# Properties predicted by machine learning for known or invented materials (not calculations)

Sr in Ag at 400 K by ML-DFT (r2SCAN) → free energy of segregation to grain boundaries -0.99 eV
4H-SiC/Ge0.9Ho0.1O1.19N0.51 interface by ML-r2SCAN with hybrid band edges (remark: a learned potential made the glass; this method failed a lab check; 4f levels left out) → electron barrier -0.26 eV
Li2SeO4 [P21/c], O vacancy by ML-r2SCAN with HSE06 band edges (remark: further charges may be stable) → transition level above valence band (+1/0) 1.44 eV
CoBrTeO6 [P-31c] by ML-r2SCAN, quasi-harmonic to first order → mean linear thermal expansion at 300 K by r2SCAN 10.5 10⁻⁶/K
Mn2Be3B2 [Pc] by ML-DFT (r2SCAN) → shear modulus 158 GPa
GaWCr4 [P63mc], (11-22) face by ML-DFT (r2SCAN) → surface energy 2.93 J/m2
CaHg2CdTe4 [I-42m], Hg_Ca + Ca_Hg antisite pair, charge: 0 by ML-r2SCAN+rVV10 → energy to exchange two nearby atoms -0.11 eV
Ca2LaYNi2F14 [P1] by ML-hybrid DFT (HSE06) → predicted band gap 6.67 eV
TiZn4 [I4/m] by ML-DFT (r2SCAN) → bulk modulus 104 GPa
amorphous Ta50Mg29Zr21 oxide by ML-r2SCAN with HSE06's shift (remark: a learned potential made the glass; this method failed a lab check) → predicted Tauc gap 4.90 eV
elemental magnesium [I41/amd], isolated Si solute atom by ML-DFT (r2SCAN) → heat of solution from its element 0.02 eV
AcRhAs3 [Cmcm], (010) face by ML-DFT (r2SCAN) → work function 4.63 eV
Na2HfS2 [R-3m], (0001) face by ML-DFT (r2SCAN) → surface energy 0.37 J/m2
Cr2FePd9 [P4/mmm] by ML-DFT (r2SCAN) → shear modulus 64 GPa
LiMg2AlO4 [Pmc21], (100) face by ML-RPBE → adsorption energy of OH by RPBE 0.82 eV
CaPbO2 [R-3m] by ML-HSEsol → static permittivity 39.8
B4TeS3 [Fdd2], (132) surface by ML-r2SCAN+rVV10 → ionization energy 5.37 eV
Sr2ZrTiO6 [P4mm] by ML-r2SCANh → static permittivity 72
ordered Zr2.25Ti0.75TeO8 [P21/c] by ML-r2SCANh → electronic permittivity 4.63
AgTeI in bilayer form by ML-r2SCAN+rVV10 (remark: this method failed a lab check) → work of separation 0.276 J/m²
amorphous Ge30As4Se39Te27 by ML-r2SCAN+rVV10 (remark: a learned potential made the glass) → Young's modulus 18.6 GPa
RbZr18Si18Te18 [I4/mmm] by ML-r2SCAN+rVV10 → shear modulus 32.5 GPa
Cs2RbLaYH9 [P-4] by ML-hybrid DFT (HSE06) → predicted band gap 3.50 eV
Fm-3m MgSe(100) on R-3m KHoS2(0001) by ML-r2SCAN+rVV10 with HSE06 band edges (remark: 4f levels left out) → valence offset (film less substrate) -2.47 eV